According to ML-r2SCAN meta-GGA, hexagonal Ta3ZnC2 [P6_3/mmc, no. 194] has an E_form of -0.53 eV per atom.
At the ML-r²SCAN+rVV10 with HSE06 band edges level, Cd(0001) on YVO4(100) (zircon structure) shows a barrier height ΦBn of 0.25 eV.
According to ML-r2SCAN meta-GGA, the (331) cubic Nb2Al6TcW3 surface [Fm-3m, no. 225] has an E_vac − EF of 4.43 eV.
According to ML-r2SCAN meta-GGA, orthorhombic Na2AgNbSe4 [Fddd, no. 70] has a r2SCAN high-frequency relative permittivity of 5.20.